Surrogate-model predictions

| Crystal | System | Functional | Remark | Transition level above valence band (0/-2) [eV] |
|---|---|---|---|---|
| monoclinic HfO2 | Be_Hf-Sn_Hf pair | estimated HSE06 | shallow levels aren't counted | 1.46 |